Machine-learning estimates, not calculations

crystal & method & remark & ideal work of separation [J/m2] \\
\hline
I4/mmm In(110) on Pm-3m RuAl(110) & ML-predicted r2SCAN+rVV10 & - & 2.81 \\
Sr(001)/AlF$_{3}$(01$\bar{1}$2) & ML-predicted r2SCAN+rVV10 & this method failed a lab check: a work of adhesion's change between two substrates & 0.82 \\
Pm-3m HfRu(110) on I41/amd Mo2N(001) & ML-predicted r2SCAN+rVV10 & - & 3.92 \\
Nb$_{2}$C(100) (Pnma) grown on FeAs$_{2}$(010) (Pnnm) & ML-predicted r2SCAN+rVV10 & this method failed a lab check: work of separation & 2.68 \\
Fe$_{4}$N(100) (Pm$\bar{3}$m) grown on NaAlF$_{4}$(010) (Cmcm) & ML-predicted r2SCAN+rVV10 & this method failed a lab check: work of separation & 0.4 \\
TiGe$_{2}$(010) (Fddd) grown on BaMg$_{2}$Bi$_{2}$(0001) (P$\bar{3}$m1) & ML-predicted r2SCAN+rVV10 & this method failed a lab check: work of separation & 1.25 \\
ErMg(111) (Pm$\bar{3}$m) grown on AuSn$_{4}$(010) (Ccce) & ML-predicted r2SCAN+rVV10 & - & 2.52 \\
NbGe$_{2}$(10$\bar{1}$0) (P6$_{2}$22) grown on ScNi$_{2}$(110) (Fd$\bar{3}$m) & ML-predicted r2SCAN+rVV10 & - & 4.15 \\
Ni$_{3}$Se$_{2}$(10$\bar{1}$1) (R32) grown on MgAl$_{2}$O$_{4}$(100) (Fd$\bar{3}$m) & ML-predicted r2SCAN+rVV10 & this method failed a lab check: work of separation & 1.16 \\
Ru(0001) (P6$_{3}$/mmc) grown on ZnSe(111)A (F$\bar{4}$3m) & ML-predicted r2SCAN+rVV10 & this method failed a lab check: work of separation & 1.62 \\
Tc(0001) (P6$_{3}$/mmc) grown on CuAu(101) (P4/mmm) & ML-predicted r2SCAN+rVV10 & - & 3.76 \\
Na(110) (Im$\bar{3}$m) grown on PtSe$_{2}$(0001) (P$\bar{3}$m1) & ML-predicted r2SCAN+rVV10 & - & 1.08 \\
Y$_{2}$C(10$\bar{1}$4) (R$\bar{3}$m) grown on Zr$_{5}$Al$_{3}$C(10$\bar{1}$0) (P6$_{3}$/mcm) & ML-predicted r2SCAN+rVV10 & - & 2.1 \\
W$_{2}$C(010) (Pbcn) grown on LuRh$_{2}$(111) (Fd$\bar{3}$m) & ML-predicted r2SCAN+rVV10 & - & 4.79 \\
P63/mmc Ti2AlN(0001) on Fm-3m ScB12(110) & ML-predicted r2SCAN+rVV10 & - & 5.72 \\
Fm-3m Co2MnAl(111) on Pm-3m PrMg(110) & ML-predicted r2SCAN+rVV10 & - & 3.21 \\
Pnma PrScO3(100) on Pnma Bi2S3(100) & ML-predicted r2SCAN+rVV10 & - & 0.76 \\
SrMg(100) (Pm$\bar{3}$m) grown on SrMg$_{2}$Bi$_{2}$(0001) (P$\bar{3}$m1) & ML-predicted r2SCAN+rVV10 & this method failed a lab check: work of separation & 1.09 \\
Ce$_{2}$N$_{2}$Se(01$\bar{1}$1) (P$\bar{3}$m1) grown on YF$_{3}$(111) (Pnma) & ML-predicted r2SCAN+rVV10 & - & 1.19 \\
Ce(001)/MoC(10$\bar{1}$1) & ML-predicted r2SCAN+rVV10 & this method has passed no lab check, and failed one on pairs that react & 3.48 \\
Ba(110)/tetragonal zirconia-type ZrO$_{2}$(001) & ML-predicted r2SCAN+rVV10 & this method failed a lab check: a work of adhesion's change between two substrates & 1.28 \\
PrCd(110) (Pm$\bar{3}$m) grown on ScRh$_{3}$(111) (Pm$\bar{3}$m) & ML-predicted r2SCAN+rVV10 & - & 3.22 \\
CoB(001) (Pnma) grown on BN(0001) (P6$_{3}$/mmc) & ML-predicted r2SCAN+rVV10 & this method failed a lab check: work of separation & 0.46 \\
NiS(11$\bar{2}$0) (R3m) grown on Bi(0001) (R$\bar{3}$m) & ML-predicted r2SCAN+rVV10 & - & 0.51 \\